Estimated by a model fitted to DFT

When Pm-3n Mo3Ge(100) on Pm-3m ZrRh3(100) is calculated with ML-predicted r2SCAN+rVV10, the work of separation per unit area is 5.08 J m-2.

We ran ML-predicted r2SCAN+rVV10 on a Ca(001)/InTaO4(−111) (wolframite type) stack (remark: this method failed a lab check: a work of adhesion's change between two substrates) and found that its interface separation energy is 2.65 J m-2.

We ran ML-predicted r2SCAN+rVV10 on the cubic Pd13Te3(100)/hexagonal WN(10-10) interface and found that its work of separation per unit area is 1.8 J m-2.

When the tetragonal Ti5Si4(001)/cubic KBr(100) interface is calculated with ML-predicted r2SCAN+rVV10 (remark: this method failed a lab check: work of separation), the work of separation per unit area is 0.88 J m-2.